These calculated values have been blurred a little, so none is exact

When a complex of C at an O site and Hf on the Ga site in β-Ga2O3 [C2/m] is calculated with approximate HSE06, the fixed-charge binding energy for C_O(0) + Hf_Ga(+1) → C_O–Hf_Ga(+1) is -0.78 eV.